Estimates, from a fitted model

# ML-estimated energy gap [electron-volts]; ML-estimated volume per atom [Å³]; ML-estimated enthalpy of formation from the elements [eV per atom]; ML-estimated shear modulus [gigapascals]; ML-estimated Debye characteristic temperature [kelvins]
Ba2NbO3N0.99F0.01 [Cmcm, No. 63] 1.99 16.82 -2.7 49 340
Li6Zn4C6O19 5.67 9.47 -1.9 39 500
Cs3.92Rb0.08AgSe4HO0.5 [P2_1/c, No. 14] 1.74 34.3 -1.0 6.7 120
CeNa3P2S8 2.48 23.4 -1.2 14 260
Cs1.95ZnGe0.37Si0.64S0.04Se3.96 2.52 32.9 -1.1 9 150
Mn5Pr4Te4S7 1.12 24.1 -1.5 29 240
MoSr2O5 3.51 14.79 -2.8 39 370
Zn0.95Cd0.05Se 2.59 23.0 -0.9 27 270
KTb9Mn4Se18 1.55 25.3 -1.8 24 210
InHg4As1.01Br4.99 2.24 30.4 -0.58 9 120
BiYbBr2O8 3.10 15.01 -1.0 26 260
PbTe0.8W0.2O4 3.37 14.28 -1.4 33 260
Cs2Mg0.85Be0.15Ge3Se8 2.15 31.0 -0.8 10 160
CdPt3O5.9S0.1 0.99 11.84 -0.8 57 320
SrSbBrO2 3.44 20.3 -2.2 22 230
Cd0.08Sr1.92YRuO6 1.47 13.61 -2.7 64 440
Mo0.46W0.54S2 [P6_3/mmc, No. 194] 1.99 17.74 -0.9 41 280
Sn0.1Ge0.9H4 6.81 12.90 0.17 5.4 220
Ti2NaF7 5.14 12.68 -3.5 29 420
Eu0.6Ba0.4Se 2.19 32.2 -2.3 25 210
CeCl3O9 4.70 15.31 -0.74 11 230
La4TiS4O4 1.40 19.48 -3.1 42 330
Ni0.85V1.94Nb0.06Se4 0.34 17.90 -0.76 38 270
Sr3P3N7 4.28 13.39 -1.2 62 490
SnSb1.85Bi0.15Te4 0.32 31.9 -0.22 18 170
BaCuAsS3 2.09 23.8 -1.0 20 240
Cs0.04Rb0.96GeB3O7 5.63 12.81 -2.5 35 450
LiGe5BO12 5.27 11.81 -2.1 44 480
Be9TmCe3P10 0.46 16.05 -0.9 61 460
SnAl2Ba6Se11 2.17 30.2 -1.8 18 190
NaSi1.2Ge0.8Sb3 0.78 28.4 -0.13 14 200
HZnVO4 2.89 10.92 -2.0 34 430